Approximate values from a learned model for real and hypothetical materials (not calculations)

compound	space group	case	method	remark	result
Cr2SiO5	I41/amd	-	ML-HSE	-	predicted energy gap 4.0 eV
BaSr₃Ni₆Ge₈Pd₂	P6₃/mmc, #194	-	ML-r²SCAN	-	incompressibility 82 GPa
rhombohedral ZnSnO₃(112̄0) grown on tetragonal Ba₄Sb₂O(001)	-	-	ML-r²SCAN+rVV10	this method failed a lab check	work of separation W_sep 1.4 J m-2
a-SiO₂/a-HfO₂ (oxide layer: 75% Rb + 25% Ba)	-	-	ML-r²SCAN	a learned potential made the glass; this method failed a lab check; the HfO2 is largely crystalline	ΔVt -2.05 V
Zn2Ge2SbP3	C2	temperature: 300	ML-r²SCAN	-	average LTC at 300 K excluding isotope scattering, from r2SCAN Boltzmann transport calculations 22 W m-1 K-1
CrMnRh₄Ga₂	P4/mmm, #123	-	ML-r²SCAN	-	ΔE_f -0.6 eV/atom
WSe₂ monolayer supported on NbS₂	-	-	ML-r²SCAN+rVV10	-	unrelaxed interfacial cleavage energy 0.4 J m-2
Sn(100)–CaMoO₄(001) (scheelite structure) interface	-	-	ML-r²SCAN+rVV10	this method failed a lab check	work of separation W_sep 0.3 J m-2
LiTi₄Se₈	F4̄3m, #216	(100)-oriented surface	ML-GGA-PBEsol	-	work function 5.2 eV
La₁₀Ti₈Fe₁₇Cu	Cmmm, #65	-	ML-r²SCAN	-	Drude plasma frequency 2.1 eV
MgBeSe₂	I4̄2d, #122	-	ML-r²SCAN	-	average LTC at 300 K excluding isotope scattering, from r2SCAN Boltzmann transport calculations 22 W m-1 K-1
R-3c IrF3(01-12) on C2/c Ta2O5(100)	-	-	ML-r²SCAN+rVV10 with HSE06 band edges	-	barrier height for holes going from the film to the substrate 1.9 eV
K6LiI2Br3Cl2	P1	-	ML-r²SCAN+rVV10	without LO-TO splitting	ω_max(Γ) 264 cm-1
Ca₅Mn₅Be₂Zn₃Se₁₅	Cmcm, #63	-	ML-r²SCAN+rVV10	-	modulus of elasticity in shear 26 GPa
GaSi₃	Pm3̄m, #221	-	ML-GGA-PBEsol	-	electron-phonon resistivity at 300 K 8 micro-ohm cm
rhombohedral NaRhO₂(101̄4) with a hexagonal Zr₅Si₃(101̄0) overlayer	-	-	ML-r²SCAN+rVV10 with HSE06 band edges	this method failed a lab check	Schottky barrier Φ_n 1.5 eV
In₂OF₄	P4₂/mnm, #136	-	ML-r²SCAN	-	average electron effective mass 0.4 m_e
Sc6Zr21C26	Fm-3m	-	ML-r²SCAN	-	Drude plasma frequency 2.7 eV
Na3Al2B15Mo2Pb6O36	P21/c	-	ML-HSE	-	predicted energy gap 2.6 eV
cubic ZnGa₂O₄(110) on a cubic TiNiSn(100) substrate	-	-	ML-r²SCAN+rVV10 with HSE06 band edges	-	barrier height for holes going from the film to the substrate -3.2 eV
C20H22N2NiO10S2	P-1	-	ML-r²SCAN+rVV10	-	average electron effective mass 7 m_e
Lu₆Zr₃CoPb₂N₃	P3̄m1, #164	-	ML-r²SCAN+rVV10	-	modulus of elasticity in shear 74 GPa
ScTl₂VS₆	Fdd2, #43	-	ML-r²SCAN	without LO-TO splitting	ω_max(Γ) 426 cm-1
Nd₂HfBS₂N₃	Pnma, #62	-	ML-r²SCAN	-	incompressibility 120 GPa